# Surrogate-model predictions for real and hypothetical materials (not simulated directly)

We ran ML-HSE06, on the structure from r2SCANh on RbHI2 in P21/m and found that its ion-clamped dielectric constant from the HSE06 hybrid functional is 2.95. We ran ML-r2SCAN with hybrid band edges on amorphous Ac2Zr2O7 on 4H-SiC (remark: a learned potential made the glass; this method failed a lab check) and found that its barrier height for electrons going from the semiconductor to the insulator is 0.30 eV. We ran an ML model of the study of adsorption in HSE06+D4 (starting from r2SCAN's structures) on the (001) surface of CuMgPtO4 in Imma and found that its E_ads of OH (HSE06+D4) is 0.67 eV. When amorphous W–Zr–B (40 at.% W, 30 at.% Zr and 30 at.% B) is calculated with ML-r2SCAN (remark: a learned potential made the glass), the per-atom formation energy is -0.06 eV atom⁻¹. We ran ML-r2SCAN on Ag2Sr2Ba3 in R-3m and found that its rigidity modulus is 6.7 GPa. When the (10-1) surface of Cs3Sc2TiAsSe8 in P21 (from the bulk band edges) is calculated with ML-HSE06, the VBM depth below vacuum is 4.52 eV. We ran ML-r2SCAN on La2O2Te in I4/mmm and found that its high-frequency dielectric constant is 6.12. We ran ML-HSE06+SOC on ZnS0.125Se0.375Te0.5/AlAs0.625Sb0.375 on GaSb(001) (remark: this method failed a lab check) and found that its barrier height for holes going from the first layer to the second layer is -0.36 eV. When Fm-3m Au(111) on P-4m2 InGaP2(100) [zincblende (110)] is calculated with ML-r2SCAN+rVV10 (remark: this method failed a lab check), the ideal work of separation (W_sep) is 1.43 J m⁻². We ran ML-r2SCANh on Mo16V16O87Se in Cm and found that its high-frequency dielectric constant is 5.27. When Fm-3m KCl(100) on F-43m SiC(110) is calculated with ML-r2SCAN+rVV10 with HSE06 band edges, the barrier height for holes going from the film to the substrate is -2.78 eV. When ZnHg2Cs2SiSe6 in C2/c is calculated with ML-r2SCAN+rVV10, the hole effective mass mh* is 1.74 m₀. We ran ML-r2SCAN+rVV10 on amorphous Pb0.54Ga0.34Te0.12O1.29 (remark: a learned potential made the glass) and found that its per-atom formation energy is -1.49 eV atom⁻¹. When AuFe15LaCaSr in R-3m is calculated with ML-r2SCAN, the E_form is 0.07 eV atom⁻¹. When Ba2CaCoV2F14 in Pca21 is calculated with ML-r2SCAN+U and HSE06, the high-frequency dielectric constant is 2.39. When amorphous In0.62Ga0.22Mg0.16O1.42 is calculated with ML-r2SCAN (remark: a learned potential made the glass), the ε(0) is 14.4. When a neutral oxygen monovacancy in WZn3O6 in P63/mcm (μ_O at the O-rich limit) is calculated with ML-r2SCAN, the ΔEf is 4.23 eV. When the (010) surface of MgZn2HgP6 in Ima2 is calculated with ML-r2SCAN, the γ_surf is 0.66 J m⁻². We ran ML-r2SCAN on a Ru3Zn electrode on a-Al2O3 (remark: a learned potential made the glass) and found that its work per unit area to separate the interface without relaxation is 1.28 J m⁻². We ran ML-r2SCAN on amorphous Fe92Nb8 oxide (remark: a learned potential made the glass) and found that its ε(0) is 16.9. When the (10-1) Ag2Tl2GeTe4 surface in P2/c is calculated with ML-r2SCAN+rVV10, the γ_surf is 0.30 J m⁻². When interstitial O in YOF in P4/nmm is calculated with ML-r2SCAN with HSE06 band edges (remark: further charges may be stable), the trap level Et − Ev (+/0) is 0.84 eV. We ran ML-r2SCAN+rVV10 on the (001) In2Zn5S8 surface in P2 and found that its γ_surf is 0.70 J m⁻². We ran ML-r2SCAN with HSE06 band edges on Ti3Cu4/InGaP2(001) (remark: this method failed a lab check) and found that its electron injection barrier is 0.71 eV.